Predictions of a model fitted to DFT (not calculations):

With ML-r²SCAN, we obtain for Na3Ag3Ru2Br7F7 [Cmce] a K_0 of 25 GPa.
Calculations on amorphous Sn43Hf22In19Zn16 oxide with ML-r²SCAN+rVV10 (remark: a learned potential made the glass) yield a mass density (ρ) of 7.2 g/cm^3.
Calculations on La3Ga on amorphous Al2O3 with ML-r²SCAN (remark: a learned potential made the glass) yield a rigid work of separation of 3.0 J/m².
With ML-HSE06, we obtain for F2Sb2O2Ge3 [C2/m] a clamped-ion dielectric permittivity ε(∞) of 6.6.
Calculations on the (001) surface of Nb2Mo [I4/mmm] with ML-r²SCAN yield a γ_surf of 2.7 J/m².
Calculations on the (331) facet of Ba2CoH6 [Fm-3m] with ML-GGA-PBEsol yield a work function φ of 2.1 eV.
With ML-r²SCAN with HSE06 band edges, we obtain for the point defect F_O in Bi2NiPtO6 [R3] (in the growth that favours it most) (remark: further charges may be stable) a formation energy for E_F in the middle of the band gap of 0.8 eV.
Calculations on a GeO2(100) [P4_2/mnm]/PtO2(101) [P4_2/mnm] stack, coincidence cell 2 with ML-r²SCAN+rVV10 with HSE06 band edges yield a VBO (GeO2 − PtO2) of -1.2 eV.
Calculations on the (110) facet of Hf4Nb2Co2Ni2Pt5N5 [P-1] with ML-r²SCAN yield a γ_surf of 2.0 J/m².
With ML-LDA, we obtain for Ti5ZnGe3 [P6_3/mcm] a rigidity modulus of 94 GPa.
Calculations on a-HfO2 with a crystalline Pt3Pb overlayer with ML-r²SCAN (remark: a learned potential made the glass) yield a rigid work of separation of 0.9 J/m².
With ML-r²SCAN+rVV10, we obtain for NdOCl(001) [P4/nmm] on Tb2O2Te(101) [I4/mmm] (remark: this method failed a lab check) a work of separation of 0.5 J/m².
Calculations on the (010) facet of Ag2HgAlSe3S [Cm] with ML-r²SCAN+rVV10 yield a γ_surf of 0.4 J/m².
With ML-r²SCAN, we obtain for Sc3Hf2Ge3 [P6_3/mcm] a room-temperature resistivity of 72 μΩ·cm.
Calculations on a-Zr0.6Hf0.4OxNy (N/(N+O) = 0.43) with ML-r²SCAN with HSE06's shift (remark: a learned potential made the glass; this method failed a lab check) yield a predicted Tauc gap of 3.2 eV.
With ML-r²SCAN+rVV10 with HSE06 band edges, we obtain for the point defect V_Si in LaYSiS5 [P2_1/c] (remark: further charges may be stable) a (0/+) thermodynamic transition level above the valence band edge of 1.0 eV.